Approximate values from a learned model for known or invented materials

crystal & space group & system & method & isotopically pure lattice thermal conductivity [W/(m K)] \\
\hline
YSbSe$_3$ & Pnma & at 300 K & ML-r2SCAN+rVV10 & 1.45 \\